formula, symmetry, method, interband ε2 (1 eV)
rhombohedral GaZnRhSn, "R3m, No. 160", ML-DFT-r2SCAN, 24
trigonal Pt₂NiY₃, "P-3m1, No. 164", ML-DFT-r2SCAN, 11
La2Au3Ga5, Ibam, ML-DFT-r2SCAN, 27
tetragonal AlRu₂La₅, "I4/mcm, No. 140", ML-DFT-r2SCAN, 48